Approximate values: calculated results with some random noise added.

For a system consisting of P_{S}–Ti_{Mo} in molybdenite (molybdenum disulfide) (P63/mmc, #194), the approximate HSE06 Eb (positive if bound) for neutral pair from neutral constituents is about -0.46 eV.
For As_{Ge}–B_{Ge} in Ge (germanium), the Eb (positive if bound) for neutral pair from neutral constituents at the approximate HSE06 level of theory is about 1.3 eV.
The approximate HSE06 data give the Eb (positive if bound) for neutral pair from neutral constituents for Be_{Ga}–Ga_{As} in GaAs (gallium arsenide) as about 0.79 eV.
Here the Eb (positive if bound) for neutral pair from neutral constituents for Mg on Ga's site next to Si on Ga's site in zinc-blende GaAs (F-43m) is given by approximate HSE06 as about 2.06 eV.
Checked the approximate HSE06 Eb (positive if bound) for neutral pair from neutral constituents for F on O's site next to Mg on Zn's site in wurtzite ZnO (P63mc) and got about 0.22 eV.
Within the approximate HSE06 approximation, the Eb (positive if bound) for neutral pair from neutral constituents for Al_{Zn}–F_{i} in monoclinic InGaZnO4 (IGZO) (P2/m, #10, long-range-ordered alloy) (remark: F_i can rearrange into a lower defect) takes the value about 2.96 eV.
For F_{O}–N_{O} in rutile tin dioxide (P42/mnm, #136), we find the approximate HSE06 Eb (positive if bound) for neutral pair from neutral constituents to be 0.99 eV.
Approximate HSE06 predicts the Eb (positive if bound) for neutral pair from neutral constituents for Hf on In's site next to Sn on In's site in bixbyite In2O3 (Ia-3) to be about -0.39 eV.
Within approximate HSE06, the Eb (positive if bound) for neutral pair from neutral constituents for V_{Zn}–V_{Zn} in ZnO (zinc oxide) (remark: the host may rearrange around v_Zn–v_Zn(0)) comes to 1.32 eV.
Approximate HSE06 Eb (positive if bound) for neutral pair from neutral constituents for P_{Si}–F_{i} in 4H-silicon carbide: about 3.3 eV.
Entry for B_{Ge}–Si_{Ge} in Ge (germanium): approximate HSE06 Eb (positive if bound) for neutral pair from neutral constituents = about -0.3 eV.
The approximate HSE06 number for the Eb (positive if bound) for neutral pair from neutral constituents of B_{Si}–C_{N} in β-silicon nitride (P63/m, #176) is about 1.82 eV.
System: Sc_{Si}–V_{Si} in 4H-silicon carbide (remark: Sc_Si–v_Si(0) can rearrange into a lower defect; the host may rearrange around Sc_Si–v_Si(0); Sc_Si–v_Si can rearrange into a lower defect; v_Si can rearrange into a lower defect); functional: approximate HSE06; Eb (positive if bound) for neutral pair from neutral constituents: about 0.84 eV.
